Machine-learning estimates, not calculations

Task: estimate the surrogate HSE06 result for Sn on Ga's site next to Ti on Ga's site in crystalline InGaZnO4, with Ga and Zn ordered in rows.
Answer: neutral binding energy -0.29 eV

Task: estimate the ML-estimated HSE06 result for a C atom at an interstitial site next to a Cl_i interstitial in hexagonal GaN.
Answer: pair binding energy (C_i(0) + Cl_i(-1) → C_i–Cl_i(-1)) 1.33 eV

Q: What does ML-estimated HSE06 give for Bi interstitial carrying total charge +5 in ZrO2 (space group P42/nmc) (tetragonal)?
A: The rate-limiting migration barrier is 2.86 eV.

Q: What does ML-estimated HSE06 give for the nearest-neighbour configuration of one C atom in place of a host As atom and Hf at a site normally held by Ga in zinc-blende GaAs?
A: The binding energy (positive if they attract) (between neutral defects) is 1.85 eV.

Task: estimate the ML-estimated HSE06 result for the Cr_i defect and the Cr_i defect on neighbouring sites in silicon.
Answer: binding energy (positive if they attract) (between neutral defects) 0.98 eV

Q: What does ML-estimated HSE06 give for Ca on Sn's site next to Ti on Sn's site in rutile SnO2 (space group P42/mnm)?
A: The charge-neutral pair binding energy is 0.83 eV.

Q: What does estimated HSE06 give for the Al_Ge-Ni_i complex in SiGe, ordered as zinc blende (the real alloy is random) (remark: shallow levels aren't counted)?
A: The +1/0 thermodynamic level (from VBM) is 0.1 eV.

Task: estimate the ML-HSE06 result for one N atom in an interstitial position as a nearest neighbour of the Fe interstitial in α-quartz SiO2 (remark: shallow levels aren't counted).
Answer: transition level above valence band (+1/0) 3.67 eV

Q: What does surrogate r2SCAN give for the interstitial Ge atom carrying total charge 0 in ZnO (space group P63mc) (wurtzite)?
A: The rate-limiting migration barrier is 0.83 eV.

Task: estimate the ML-estimated r2SCAN result for interstitial B [+1] in LaAlO3 (rhombohedral).
Answer: hopping barrier for long-range diffusion 1.56 eV

Q: What does estimated HSE06 give for a zinc atom occupying a silicon site beside germanium on the silicon site in β-Si3N4 (space group P63/m) (remark: shallow levels aren't counted)?
A: The (0/-1) level measured from the valence band maximum is 0.71 eV.

Q: What does estimated HSE06 give for one C atom in place of a host Y atom adjacent to In occupying one Y site in cubic Y2O3 (space group Ia-3) (remark: shallow levels aren't counted)?
A: The +4/+3 charge-state transition energy above the VBM is 0.05 eV.

Task: estimate the surrogate HSE06 result for C on O's site next to Te on O's site in hexagonal La2O3 (remark: shallow levels aren't counted).
Answer: E(-1/-2) − E_VBM 3.88 eV

Task: estimate the ML-estimated HSE06 result for a complex of an interstitial F atom and Mg at a site normally held by Ti at nearest-neighbour separation in anatase TiO2.
Answer: binding energy (positive if they attract) (Fermi level at the host's own trapped hole's level) 0.66 eV

Q: What does estimated HSE06 give for the 1NN complex of Al at a site normally held by Ge with the K_Ge substitutional defect in hexagonal GeO2 (remark: shallow levels aren't counted)?
A: The transition level above valence band (-3/-4) is 4.31 eV.

Task: estimate the surrogate hybrid DFT (HSE06) result for a germanium substitutional next to an interstitial vanadium atom in diamond (C) (remark: shallow levels aren't counted).
Answer: (0/1+) donor level above the valence band 3.42 eV

Task: estimate the ML-estimated HSE06 result for Si at a site normally held by Ga directly beside the Re-on-Ga substitution in beta-Ga2O3 (remark: shallow levels aren't counted).
Answer: position of the +2/+1 level above the VBM 3.27 eV

Q: What does ML-HSE06 give for a complex of an empty Hf lattice site and In occupying one Hf site at nearest-neighbour separation in monoclinic HfO2 (remark: shallow levels aren't counted)?
A: The position of the +1/0 level above the VBM is 0.66 eV.

Task: estimate the estimated r2SCAN result for interstitial Cu carrying total charge -1 in MgO (space group Fm-3m) (rock-salt).
Answer: diffusion barrier 0.79 eV

Task: estimate the ML-estimated HSE06 result for Be occupying one Ce site next to La at a site normally held by Ce in fluorite CeO2 (remark: shallow levels aren't counted).
Answer: transition level for 0/-1 relative to the VBM 0.98 eV

Q: What does ML-predicted HSE06 give for an interstitial F atom and W occupying one Ca site side by side in fluorite CaF2 (remark: shallow levels aren't counted)?
A: The -1/-2 thermodynamic level (from VBM) is 8.55 eV.

Q: What does ML-predicted HSE06 give for Cl on the O sublattice and Sr occupying one Si site side by side in hafnon (HfSiO4)?
A: The binding energy evaluated at the valence band's top is 0.35 eV.

Task: estimate the ML-estimated HSE06 result for substitutional Mg on the In site adjacent to Be occupying one In site in bixbyite In2O3.
Answer: binding energy (positive if they attract) (between neutral defects) 0.93 eV

Task: estimate the ML-predicted HSE06 result for the Sn_Al substitutional defect paired with an interstitial Mn atom at nearest-neighbour distance in alpha-Al2O3 (space group R-3c).
Answer: energy released by the reaction Sn_Al(-1) + Mn_i(-1) → Sn_Al–Mn_i(-2) 0.59 eV

Task: estimate the ML-HSE06 result for C(N) diffusing via V(N) carrying total charge -2 in Si2N2O (orthorhombic).
Answer: kinetic barrier to long-range diffusion 4.64 eV

Task: estimate the ML-estimated HSE06 result for Cu on Al's site next to Ti on Al's site in zinc-blende AlAs (remark: shallow levels aren't counted).
Answer: 0/-1 charge-state transition energy above the VBM 0.62 eV

Q: What does ML-HSE06 give for B on Al's site next to W on Al's site in wurtzite AlN?
A: The energy released by the reaction B_Al(0) + W_Al(-2) → B_Al–W_Al(-2) is 0.55 eV.

Q: What does ML-HSE06 give for the nearest-neighbour configuration of one Al atom in place of a host Cd atom and the Cl_i defect in zinc-blende CdTe (space group F-43m) (remark: shallow levels aren't counted)?
A: The +2/0 ionization level above the VBM is 0.24 eV.

Q: What does estimated r2SCAN give for Sc migration by the vacancy mechanism in TaN (space group P-6m2) (WC-type, on N's site, paired with a vacancy of N)?
A: The migration barrier is 4.69 eV.

Q: What does ML-estimated HSE06 give for the first-neighbour pair formed by S occupying one Ge site and the Zn_Ge substitutional defect in germanium?
A: The binding energy for E_F pinned at mid-gap is 1.64 eV.

Q: What does ML-predicted HSE06 give for a single Fe atom replacing Ga next to the Ga vacancy in In0.5Ga0.5As, with In and Ga in alternate (001) planes (the real alloy is mostly random)?
A: The binding energy when E_F lies at the conduction band's bottom is -0.18 eV.

Q: What does surrogate r2SCAN give for interstitial Fe carrying total charge +2 in HfZrO4 (ordered ferroelectric)?
A: The rate-limiting migration barrier is 2.34 eV.